ML estimates for materials that may not exist.

We ran ML-r2SCAN with HSE06 band edges on the InAlP2 (001)/YTe interface (remark: this method failed a lab check) and found that its electron barrier is 0.97 eV.